{"compound": "Al2GaGe6Se6S3", "space_group": "C2", "method": "ML-r²SCAN", "bulk modulus B [GPa]": 26}
{"compound": "Sr3Zr2O7 (strontium zirconium oxide)", "space_group": "I4/mmm", "system": "at a temperature of 300 K", "method": "ML-r²SCAN", "κ_L (isotopically pure) [W m⁻¹ K⁻¹]": 2.3}
{"compound": "LaVZnCu2Au5", "space_group": "R-3m", "method": "ML-r²SCAN", "formation energy per atom [eV/atom]": -0.3}
{"compound": "ScWSi (scandium tungsten silicide)", "space_group": "P-62m", "system": "(30-31) face", "method": "ML-r²SCAN", "surface energy [J m⁻²]": 2.2}
{"compound": "Li2MnP2S7", "space_group": "P2_1/c", "method": "ML-r2SCAN+U and HSE06", "ε_inf": 4.7}
{"compound": "InAlAs (75% In)–ZnSTe (68.75% Te) heterointerface on ZnTe(110)", "method": "ML-HSE06+SOC", "remark": "this method failed a lab check", "barrier height for holes going from the first layer to the second layer [eV]": 0.1}
{"compound": "AgIrSn", "space_group": "Cmcm", "system": "(110) surface", "method": "an ML model of the study of adsorption in HSE06+D4 (starting from r2SCAN's structures)", "HSE06-D4 E_ad of C [eV]": 3.0}
{"compound": "Ca3Ce2UN6 (calcium cerium uranium nitride)", "space_group": "C2/m", "method": "ML-r²SCAN", "intrinsic resistivity at 300 K [uOhm cm]": 109}
{"compound": "MgSi2Se5", "space_group": "P1", "method": "ML-r²SCAN", "ε_∞ (r2SCAN)": 5.3}
{"compound": "(111) InSb2O4Cl surface", "space_group": "C2/m", "system": "from the bulk band edges", "method": "ML-r2SCAN+rVV10", "ionization potential [eV]": 6.1}
{"compound": "CdAs2O6(10-12) (P-31m)/Ba3W2O9(01-12) (R-3c)", "method": "ML-r2SCAN+rVV10 with HSE06 band edges", "barrier height for holes going from the film to the substrate [eV]": -0.7}
{"compound": "CsCe2NiPt5Se15", "space_group": "P3m1", "method": "ML-r2SCAN+rVV10", "formation energy per atom [eV/atom]": -0.8}
{"compound": "Ga18Co5Rh10", "space_group": "Immm", "method": "ML-r²SCAN", "intrinsic resistivity at 300 K [uOhm cm]": 20}
{"compound": "KC2N3", "space_group": "P2_1/c", "method": "ML-r²SCAN", "effective mass of electrons [mₑ]": 10}
{"compound": "Sr8Ga3N8 (strontium gallium nitride)", "space_group": "C2/m", "system": "neutral missing N atom, nitrogen-rich environment", "method": "ML-r²SCAN", "formation energy E_f [eV]": 0.8}
{"compound": "CuGeF6", "space_group": "P-1", "method": "ML-r2SCAN+rVV10", "G [GPa]": 31}
{"compound": "film of Be3Ti on amorphous ZrO2", "method": "ML-r²SCAN", "remark": "a learned potential made the glass; this method failed a lab check", "EWF [eV]": 3.8}
{"compound": "amorphous Bi31P21Te48 (at.%)", "method": "ML-r2SCAN with HSE06's shift", "remark": "a learned potential made the glass; this method failed a lab check", "estimated Tauc band gap [eV]": 0.8}
{"compound": "W(110) deposited on ZnO(10−10) (wurtzite structure)", "method": "ML-r2SCAN+rVV10 with HSE06 band edges", "n-type Schottky barrier height [eV]": -0.2}
{"compound": "Ba4Sb2Te", "space_group": "Pnma", "method": "ML-r2SCAN+rVV10 and HSE06", "low-frequency dielectric constant": 17}
{"compound": "CaPdF6(01-12) (R-3)/Si(111) (Fd-3m)", "method": "ML-r2SCAN+rVV10 with HSE06 band edges", "barrier height for holes going from the film to the substrate [eV]": -3.0}
{"compound": "amorphous Nb57Si25Y18 oxide", "method": "an ML model of a learned potential", "dens. [g/cm^3]": 4.3}
{"compound": "Ba2TbYAg2S6", "space_group": "P-1", "system": "temperature: 300", "method": "ML-r2SCAN+rVV10", "κ_L (avg., isotopically pure, 300 K, r2SCAN-BTE) [W m⁻¹ K⁻¹]": 1.1}
{"compound": "(112) AgPt2SeS2 surface", "space_group": "C2/m", "method": "ML-r²SCAN", "ionization potential [eV]": 5.6}
{"compound": "Lu3Zr4TaGe3CN4", "space_group": "Pm", "method": "ML-r²SCAN", "formation energy per atom [eV/atom]": -1.3}
{"compound": "WSi2Ga", "space_group": "P4_2/mmc", "method": "ML-r²SCAN", "bulk modulus B [GPa]": 162}
{"compound": "Sb-doped Ni at 900 K", "method": "ML-r²SCAN", "segregation free energy at grain boundaries (ΔF_seg) [eV]": -0.7}
{"compound": "In0.1875Ga0.8125As0.5625P0.4375–InGaP (12.5% In) heterointerface on AlAs0.9375P0.0625(001)", "method": "ML-HSE06+SOC", "remark": "this method failed a lab check", "barrier height for holes going from the first layer to the second layer [eV]": 0.2}
{"compound": "Pt(111) deposited on TiC(110) (rock salt structure)", "method": "ML-r2SCAN+rVV10", "remark": "this method failed a lab check", "interfacial work of separation [J m⁻²]": 4.9}
{"compound": "Mg2Ge (magnesium germanide)", "space_group": "Fm-3m", "system": "Al substituting for Mg", "method": "ML-HSE06", "remark": "further charges may be stable", "(0/+1) CTL above the VBM [eV]": 0.5}
{"compound": "Mg2RhIn", "space_group": "P4/mmm", "method": "ML-r²SCAN", "intraband plasma frequency [eV]": 6.4}
{"compound": "ZrFeCoSi2 (zirconium iron cobalt silicide)", "space_group": "I-4m2", "method": "ML-r²SCAN", "formation energy per atom [eV/atom]": -0.6}